Machine-learning estimates, not calculations

## zinc-blende SiGe, complex of an Au-for-Ge substitution and Na in an interstitial position, ordered alloy
surrogate HSE06 results
remark: shallow levels aren't counted
transition level below conduction band (0/-1): 0.46 eV

## 4H-SiC (P6$_{3}$mc, No. 186), complex of antisite Si on the C sublattice and Ni in an interstitial position
ML-HSE06 results
binding energy (positive if they attract) (Si_C(+1) + Ni_i(+1) → Si_C–Ni_i(+2)): 1.1 eV

## wurtzite GaN (P63mc), vacancy of N next to interstitial Li
ML-HSE06 results
remark: shallow levels aren't counted
transition level above valence band (+1/0): 2.41 eV

## wurtzite AlN (P63mc), O on N's site next to interstitial Na
surrogate HSE06 results
binding energy (positive if they attract) (O_N(+1) + Na_i(+1) → O_N–Na_i(+2)): -0.67 eV

## monoclinic ZrO$_{2}$, complex of a Cl-for-O substitution and an In-for-Zr substitution
surrogate HSE06 results
remark: shallow levels aren't counted
transition level above valence band (-1/-2): 4.99 eV

## BN (F-43m), Zn on B's site next to interstitial O
surrogate HSE06 results
remark: shallow levels aren't counted
transition level above valence band (-1/-3): 4.77 eV

## Si-I, complex of a substitutional N dopant and K in an interstitial position
ML-estimated HSE06 results
binding energy (positive if they attract) (Fermi level at mid-gap): 0.86 eV

## θ-Al$_{2}$O$_{3}$ (C2/m, No. 12), Hf diffusing interstitially, q=0
surrogate r²SCAN results
migration barrier: 1.19 eV